These calculated values have been blurred a little, so none is exact

| Formula | Space group | Case | Method | Remark | Result |
|---|---|---|---|---|---|
| monoclinic HfO₂ | P2₁/c | C-Zr pair (C_{O}–Zr_{Hf}) | approximate HSE06 hybrid DFT | - | pair binding energy (> 0 is attractive) for Fermi energy at the conduction band edge 0.17 eV |
| zincblende CdTe | F4̄3m | Na-vacancy pair (Na_{Cd}–V_{Te}) | approximate HSE06 hybrid DFT | - | pair binding energy (> 0 is attractive) for neutral defects 2.12 eV |
| CaF₂ (calcium fluoride) | Fm3̄m | vacancy-H pair (V_{F}–Hᵢ) | approximate HSE06 hybrid DFT | the atom fills the vacancy | pair binding energy (> 0 is attractive) for V_{F}[+] + Hᵢ[−] → (V_{F}-Hᵢ)[0] 2.59 eV |
| α-Al₂O₃ | R3̄c | Si-vacancy pair (Si_{Al}–V_{Al}) | approximate HSE06 hybrid DFT | Si_Al–v_Al can rearrange into a lower defect | (+/0) donor level above the valence band 0.74 eV |
| ordered Hf₀.₅Zr₀.₅O₂ | Pc | N-vacancy pair (N_{O}–V_{O}), long-range-ordered alloy | approximate HSE06 hybrid DFT | a level of N_O–v_O may be missing | pair binding energy (> 0 is attractive) for N_{O}[−] + V_{O}[−] → (N_{O}-V_{O})[2−] -0.16 eV |
| low quartz (SiO₂) | - | Sn-Cu pair (Sn_{Si}–Cuᵢ) | approximate HSE06 hybrid DFT | - | pair binding energy (> 0 is attractive) for Sn_{Si}[0] + Cuᵢ[+] → (Sn_{Si}-Cuᵢ)[+] 0.1 eV |
| GeO₂ | P4₂/mnm | V_{Ge}-mediated Ti_{Ge} diffusion, rutile, q=-4 | approximate r2SCAN meta-GGA | - | E_mig along [0 0 1] 3.47 eV |
| wurtzite GaN | P6₃mc | Be-Cd pair (Be_{Ga}–Cd_{Ga}) | approximate HSE06 hybrid DFT | - | pair binding energy (> 0 is attractive) for Be_{Ga}[−] + Cd_{Ga}[0] → (Be_{Ga}-Cd_{Ga})[−] -0.18 eV |
| InGaZnO4 | P2/m | Sn on Ga's site next to W on In's site, an ordered alloy | approximate HSE06 hybrid DFT | Sn_Ga–W_In(+4) can rearrange into a lower defect; Sn_Ga–W_In(+4) may not be converged; Sn_Ga–W_In(+3) can rearrange into a lower defect | (4+/3+) transition level above the valence band 1.63 eV |
| hexagonal La₂O₃ | - | Si-H pair (Si_{La}–Hᵢ) | approximate HSE06 hybrid DFT | - | (0/2−) transition level above the valence band 4.95 eV |
| zincblende Si₀.₅Ge₀.₅ | F4̄3m | Sb-vacancy pair (Sb_{Si}–V_{Si}), long-range-ordered alloy | approximate HSE06 hybrid DFT | Sb_Si–v_Si(-1) can rearrange into a lower defect; Sb_Si–v_Si can rearrange into a lower defect | pair binding energy (> 0 is attractive) for Sb_{Si}[+] + V_{Si}[2−] → (Sb_{Si}-V_{Si})[−] 0.78 eV |
| ZrSiO₄ | I4₁/amd | interstitial vanadium diffusion, zircon-type, q=+2, unpaired electrons: 3 | approximate HSE06 hybrid DFT | - | E_mig along [0 0 1] 1.13 eV |
| 3C-GaP | - | Cd-Zn pair (Cd_{Ga}–Zn_{Ga}) | approximate HSE06 hybrid DFT | - | pair binding energy (> 0 is attractive) for Fermi energy at the conduction band edge -0.16 eV |
| monoclinic ZrO2 | P21/c | Nb on Zr's site next to interstitial F | approximate HSE06 hybrid DFT | Nb_Zr–F_i can rearrange into a lower defect; F_i can rearrange into a lower defect | pair binding energy (> 0 is attractive) for Nb_{Zr}[0] + Fᵢ[−] → (Nb_{Zr}-Fᵢ)[−] 0.05 eV |
| LaAlO3 | R-3c | C migration by the interstitial mechanism, rhombohedral, charge +4 | approximate r2SCAN meta-GGA | - | migration energy barrier E_m parallel to the (0 0 1) plane 1.56 eV |
| zincblende ZnSe | F4̄3m | Cl-vacancy pair (Cl_{Se}–V_{Se}) | approximate HSE06 hybrid DFT | the host may rearrange around Cl_Se–v_Se(+1) | (3+/+) transition level above the valence band 1.25 eV |
| AlN (aluminum nitride) | P6₃mc | interstitial K (Kᵢ) diffusion, wurtzite, q=+1 | approximate r2SCAN meta-GGA | r2SCAN's barrier changed by +0.34 eV from the smaller supercell to the larger, so it may not be converged in the cell's size | migration energy barrier E_m parallel to the (0 0 1) plane 0.69 eV |
| Si₂N₂O | Cmc2₁ | N-vacancy pair (N_{O}–V_{O}) | approximate HSE06 hybrid DFT | - | (2+/+) double donor level above the valence band 0.59 eV |
| monoclinic Ga₂O₃ | - | C-Fe pair (C_{O}–Fe_{Ga}) | approximate HSE06 hybrid DFT | the host may rearrange around C_O–Fe_Ga(+6); C_O–Fe_Ga(+6) may not be converged; C_O(+5) may not be converged | pair binding energy (> 0 is attractive) for C_{O}[5+] + Fe_{Ga}[+] → (C_{O}-Fe_{Ga})[6+] 2.35 eV |
| zinc-blende GaAs | F-43m | C on As's site next to Cu on Ga's site | approximate HSE06 hybrid DFT | C_As–Cu_Ga(0) may not be converged | pair binding energy (> 0 is attractive) for neutral defects -1.02 eV |
| Cu₂O (copper oxide) | Pn3̄m | interstitial Sb (Sbᵢ) diffusion, cuprite, q=+1 | approximate r2SCAN meta-GGA | The lowest form's or the saddle's largest moves, in the smaller cell and then in HSE06, add up to over 0.8 Å, so HSE06's value is less sure; In HSE06, in the smaller cell, the end of a hop relaxed to below the form that HSE06's barrier counts from, so that barrier may be too low by about 0.2 eV | barrier to long-range migration in three dimensions 0.53 eV |
| h-BN | P63/mmc | Al on B's site next to C on N's site | approximate HSE06 hybrid DFT | - | pair binding energy (> 0 is attractive) for Al_{B}[0] + C_{N}[0] → (Al_{B}-C_{N})[0] -0.23 eV |
| MgO (magnesium oxide) | Fm3̄m | B-vacancy pair (B_{Mg}–V_{O}) | approximate HSE06 hybrid DFT | B_Mg–v_O can rearrange into a lower defect | (+/0) donor level above the valence band 5.29 eV |
| zinc-blende ZnS | F-43m | Ag on Zn's site next to Al on Zn's site | approximate HSE06 hybrid DFT | - | (+/0) donor level above the valence band 0.8 eV |